Estimates, from a fitted model

compound | ML-estimated ionisation energy [electron-volts]
Sn₀.₉₈Ca₀.₀₂S: 4.81